Estimated by a model fitted to DFT

Crystal	Case	Functional	Remark	Transition level below conduction band (+6/+4) [eV]
ferroelectric orthorhombic HfO2	Se-on-O substitution directly beside C substituting for O	estimated HSE06	shallow levels aren't counted	3.54